crystal; symmetry; case; functional; valence band maximum below the vacuum level [eV]
Fe3GaO6; Pna21; (110) surface, from the bulk band edges; ML-r2SCAN+U; 6.91
niobium pentoxide(100); C2/c; from the bulk band edges; ML-DFT-HSE06; 8.78
NaAlW2O8; C2/c; (023) surface, from the bulk band edges; ML-DFT-r2SCAN; 8.55
Bi₂Te₂Se(101̄); P2₁/m; from the bulk band edges; ML-DFT-HSE06; 5.18